{"compound": "amorphous Hf91Ti6Ta3 oxide", "method": "ML-r²SCAN", "remark": "a learned potential made the glass", "static dielectric constant": 19.6}